Machine-learning estimates, not calculations

R-3m Ba3Nb2O8(0001) on P63/mmc K3Bi(0001) by surrogate r²SCAN+rVV10 -> interfacial work of separation 0.94 J m-2
niobium diantimonide (20-1) [C2/m] on top of platinum silicide (011) [Pnma] by surrogate r²SCAN+rVV10 -> interfacial work of separation 1.65 J m-2
Pm-3m HoTl(111) on Pm-3m Ti3InN(111) by surrogate r²SCAN+rVV10 -> interfacial work of separation 2.64 J m-2
Pnma Cr3C(011) on Pnma YFeO3(100) by surrogate r²SCAN+rVV10 (remark: this method failed a lab check: work of separation) -> interfacial work of separation 3.33 J m-2
PtCoO₂(01-12) [R-3m] on top of ditungsten carbide (101) [Pbcn] by surrogate r²SCAN+rVV10 -> interfacial work of separation 3.27 J m-2
osmium(0001) [P6₃/mmc] on top of Th₂N₂Te(103) [I4/mmm] by surrogate r²SCAN+rVV10 (remark: this method failed a lab check: work of separation) -> interfacial work of separation 2.08 J m-2
I-42d CuBSe2(101) on Pm-3m SrTiO3(110) by surrogate r²SCAN+rVV10 -> interfacial work of separation 0.96 J m-2
I4/mmm Y2BiO2(001) on P63/mmc NiSb(10-10) by surrogate r²SCAN+rVV10 -> interfacial work of separation 2.37 J m-2